Nb6NiIn (Pm-3) by ML-r2SCAN, from the Fermi surface => mean plasma frequency 3.25 eV
Fe6Co2Al (P-3m1) by ML-r²SCAN => plasma frequency 5.53 eV
MgFe5IrPt6 (Pmmm) by ML-r²SCAN => plasma frequency 4.42 eV
Ni4Re3Ca3B4N6 (No. 139) by ML-r²SCAN => plasma frequency 2.99 eV
Rh4Mg3Pu (No. 123) by ML-r²SCAN => plasma frequency 3.52 eV
AuSnIn3Zn3Hf8 (No. 166) by ML-r²SCAN => plasma frequency 2.75 eV
GaMgHf4C2 (No. 187) by ML-r²SCAN => plasma frequency 3.88 eV
Ti2Ni5V2 (No. 2) by ML-r²SCAN => plasma frequency 2.15 eV
V4Ce3 (No. 148) by ML-r²SCAN => plasma frequency 1.74 eV
BaGeCl (No. 11) by ML-r2SCAN+rVV10 => plasma frequency 1.59 eV
Zn7B36N36 (No. 8) by ML-r²SCAN => plasma frequency 2.25 eV
Pt2CdSr2 (No. 115) by ML-r²SCAN => plasma frequency 3.58 eV
Ti2BeV4CrPd2 (P1) by ML-r²SCAN => plasma frequency 2.16 eV
La4Zn3Ag2Au12 (C2/m) by ML-r²SCAN => plasma frequency 3.61 eV
InNiRhZr (No. 216) by ML-r²SCAN => plasma frequency 2.59 eV
In4La3P4O2 (No. 139) by ML-r²SCAN => plasma frequency 2.85 eV
HgPd9Na2 (No. 123) by ML-r²SCAN => plasma frequency 4.37 eV
TaCaSr2O6 (No. 14) by ML-r²SCAN => plasma frequency 0.72 eV
Co2GdB2C (No. 139) by ML-r²SCAN => plasma frequency 3.34 eV
In5ZrHf6 (No. 65) by ML-r²SCAN => plasma frequency 3.23 eV
Pt4In7Sc3Mg2 (No. 156) by ML-r²SCAN => plasma frequency 3.64 eV
Pd3Ni2Ga15Ca3Sr12 (No. 111) by ML-r²SCAN => plasma frequency 2.31 eV
V2TaCa (No. 123) by ML-r²SCAN => plasma frequency 2.91 eV
Zr3Ga5Si2MoW2 (No. 160) by ML-r²SCAN => plasma frequency 2.59 eV